ML-r²SCAN+rVV10 gives CuZr2S2O6F6 in P-1 (remark: without LO-TO splitting) a highest zone-center phonon frequency of 1145 cm⁻¹. ML-r²SCAN+rVV10 predicts that monolayer Sb2Te3 on W(110) has a unrelaxed work of separation of 3.14 J/m². an ML model of the study of adsorption in HSE06+D4 (starting from r²SCAN's structures) gives the (001) face of MnPb7O16 in P2/m an adsorption energy of H2O by HSE06+D4 of -0.97 eV. ML-DFT (r2SCAN) predicts that Tb7Ho7Mg2 in I-4 has a formation energy of 0.03 eV per atom.